Estimates, from a fitted model

Columns: ML-estimated fundamental band gap [electron-volts]; ML-estimated formation enthalpy [eV/atom]
AgIn3P2Se2: 1.0, -0.40
Tl2Ti0.05Si0.95F6: 5.0, -2.8
Al0.02Sb0.98TeRh: 0.46, -0.55
rhombohedral ScCr2AsO6 (No. 146): 2.1, -2.5
LaS3Br: 2.5, -1.5
Gd2WO6: 4.1, -3.2
In0.05Bi1.95Se3: 0.48, -0.30
Mg3As1.92Sb0.08: 1.7, -0.73
PbTe0.15O0.45Se0.35S0.05: 0.75, -0.79
Sr2Ni7F18: 5.4, -2.7
Al0.4In0.6SbSe3: 1.4, -0.50
BiClSe0.3Te0.7: 0.78, -0.59
IC4F11B2O5: 5.4, -1.9
BaAg3GaS4: 2.0, -0.9
Cd0.3Zn0.2In2.25Ag0.25Te4: 0.8, -0.41
Sr1.88Ba0.12YNbO6: 3.9, -3.4
As3BO9: 4.9, -1.6
tetragonal KPb2Br5 (No. 140): 3.5, -1.2
Ag5P(S2Br)2: 2.5, -0.33
Ag1.78Li1.22PS4: 2.9, -0.59
orthorhombic NdAgSnS3 (No. 62): 1.7, -1.2
Ba2CdSeO6: 3.1, -2.1
Ba2GdInS5: 2.9, -2.0
Gd2V0.05Cr0.95FeO6: 1.9, -3.0
K6Ta3.65Nb0.35S22: 2.0, -1.0
Rb3Al3I8: 3.4, -1.1
InCl3: 5.1, -1.4
Cd0.6Sn0.4Ge3Te4: 0.67, -0.23
La1.92Gd0.08O3Cu2S2: 2.1, -2.3
orthorhombic Mg2Al4Ti5O18 (No. 66): 3.8, -3.3
Sn5Se8: 0.77, -0.43
In0.94Ga0.06N: 1.0, -0.12